tetragonal BaTiO3(100) on an orthorhombic SrCO3(101) substrate
functional: ML-r2SCAN+rVV10 with HSE06 band edges
valence-band offset (BaTiO3 minus SrCO3): 0.66 eV

Eu2O3 (space group P3121)
functional: ML-DD-RSH-CAM with spin-orbit coupling
predicted band gap E_g: 4.61 eV

WSSe monolayer (S side down) contacted by HfSiS
functional: ML-r2SCAN+rVV10
W_ad (unrelaxed): 0.29 J/m2

Ca2AlNbO6 (space group Fm-3m)
functional: ML-r2SCAN
ΔH_f: -3.27 eV per atom

KCa2Ni2Ru4Si2P4 (space group I4/mmm)
functional: ML-r2SCAN
incompressibility: 83 GPa

AlGaN2(0001) with a Gd overlayer
functional: ML-r2SCAN
interface energy per unit area: -2.02 J/m2

amorphous AlNbO4 on GaN
functional: ML-r2SCAN with hybrid band edges
remark: a learned potential made the glass; this method failed a lab check
electron tunneling barrier: 1.34 eV

monolayer WSSe (S side down) on Au(100)
functional: ML-r2SCAN+rVV10 with HSE06 band edges
remark: this method failed a lab check
n-type SBH: 0.66 eV

antimony-tellurium-selenium-sulfur glass (46 at.% Sb, 17 at.% Te, 15 at.% Se and 22 at.% S)
functional: ML-r2SCAN+rVV10
remark: a learned potential made the glass
gravimetric density: 5.18 g cm⁻³

Cu2ScGaO4 (space group P-3m1), Mn on Sc's site
functional: ML-HSE06
remark: further charges may be stable
(0/−1) level relative to the valence band maximum: 1.58 eV

Ta2CrTcB3Ru2 (space group P-42m)
functional: ML-r2SCAN
predicted band gap E_g: 0.00 eV

bcc Mo(110)/orthorhombic PbZrO3(001)
functional: ML-r2SCAN+rVV10 with HSE06 band edges
remark: this method failed a lab check
n-type SBH: 0.56 eV

Nb3Fe8Ga (space group P3m1)
functional: ML-PBEsol
electron-phonon resistivity at 300 K: 117 uOhm cm

Ca2HfMoO6 (space group P21/c), Hf vacancy diffusion, ion charge: 3, path: the easiest
functional: ML-r2SCAN+U on a learned potential's paths
migration barrier E_m: 3.13 eV

CuPt2S4 (space group P2/m), H_i defect
functional: ML-r2SCAN with HSE06 band edges
remark: further charges may be stable
(+1/0) level relative to the valence band maximum: 0.91 eV

Te16.4Si7.2Ta5.9Al3.3O67.1 glass
functional: ML-r2SCAN
remark: a learned potential made the glass
static k value: 13.5

L10 MnPt(001)/zinc-blende BeTe(110) interface
functional: ML-r2SCAN+rVV10
remark: this method failed a lab check
work of interfacial separation: 1.56 J/m2

HoGa2Co2GeW2 (space group C2/m), Co and Ga on each other's sites, charge: 0
functional: ML-r2SCAN
formation energy of a close antisite pair: 1.12 eV

Sr33.4Al15.9Zr2.1O23.4N25.3 glass
functional: ML-r2SCAN
remark: a learned potential made the glass
static k value: 14.7

CaSO4 (space group R3m)
functional: ML-r2SCAN
remark: without LO-TO splitting
highest-frequency Γ mode without LO–TO splitting: 1197 cm⁻¹

CdMgGe2N4 (space group I-4)
functional: ML-r2SCAN
predicted band gap E_g: 2.04 eV

Ti3Au3Sb4 (space group I-43d)
functional: ML-r2SCAN+rVV10
remark: without LO-TO splitting
highest-frequency Γ mode without LO–TO splitting: 221 cm⁻¹

rhombohedral Cs2O(10-14) on a cubic YNiBi(100) substrate
functional: ML-r2SCAN+rVV10 with HSE06 band edges
valence-band offset (Cs2O minus YNiBi): -1.79 eV

tetragonal Nd2MoO6 (space group I41/acd), evaluated at temperature T = 300 K
functional: ML-r2SCAN
κ_L (isotopically pure): 3.08 W/m·K